Learned estimates of DFT results (not first-principles results)

ML-HSE06 gives a carbon dopant on an oxygen site in cubic ScY3O6 (space group No. 206) (remark: further charges may be stable) a transition level above valence band (0/-1) of 3.32 eV.